| Crystal | Symmetry | System | Method | Result |
|---|---|---|---|---|
| Cs2Ag2TiSe4 | Cm | - | ML-r2SCAN+rVV10 | E_CB2 − E_CB1 0.25 eV |
| VCrMnO6 | P-1, no. 2 | - | ML-r2SCAN+U | valence-band separation E_v1 − E_v2 within the VBM spin channel 0.036 eV |
| InAcO3 | Pna2_1, no. 33 | at 300 K | ML-DFT (r2SCAN) | frequency at which the normalised accumulated lattice thermal conductivity reaches 90% 152 cm^-1 |
| BiGa2Ca | Cmcm, no. 63 | - | ML-r2SCAN+rVV10 | reflectivity at 450 nm 61.5 % |
| AlZn2Pt3Zr3 | Amm2, no. 38 | - | ML-DFT (r2SCAN) | E 148 GPa |
| Mg3ScTi2InRh3 | Pmn21 | - | ML-DFT (r2SCAN) | crystallographic density D_x 6.14 g/cm^3 |
| orthorhombic SrGa2Te4 (110) covered by orthorhombic KAs (010), fit 2 | - | - | ML-r2SCAN+rVV10 | minimum atom–atom distance between film and substrate 2.81 Å |
| Y2Te4O11 | C2/c, no. 15 | - | ML-DFT (r2SCAN) | net spin moment 0.000 μB per atom |